These calculated values have been blurred a little, so none is exact

* α-SnO in P4/nmm, F–N complex (FO–NO): approximate HSE binding energy Eb (energy cost of separating the pair) for Fermi level at the valence band maximum -0.18 eV